Estimates, from a fitted model

Each compound, then its ML-estimated static dielectric constant
ordered Rb₀.₅K₀.₅NO₃: 4.65
B5 O9 Pb1 Rb1: 9.8
Ge1 S8 Zn4: 9.6
Al6 Ga3 Na1 O18 W2: 12.2
YTaSnO6: 18.8
Hg2 O14 Tb3 V3 [R3̄m]: 12.6
Li5 O13 Sm2 Ta3: 23.0
Cl9 Cs5 Ir1: 5.7
ErTiVO6 [Pbcn]: 19.5
Ca3 Cu2 O15 Ta4 [P3̄m1]: 23.8
PbSn0.31Ti0.69O3: 440
CaNiO2: 12.8
Br1 Mn1 O2 Te1: 11.6
K1 N1 O1 Sn1: 10.4
O8 Pd1 Ru3: 17.0
strontium scandate: 17.4
Ca4 La1 O10 P3: 11.1
Er0.667Yb0.667Lu0.1334In0.5336Si2O7: 9.3
Gd9 I3 O17 Ta2: 17.9
Ba₂Y₀.₂Gd₀.₈NbNd₀.₀₁₆O₆.₀₃₂: 42.9
YAs0.04In0.96O3: 13.2
Ir1 Li2 Mg1 S4: 11.2
O₃PbSn₀.₈₉Ti₀.₁₁: 85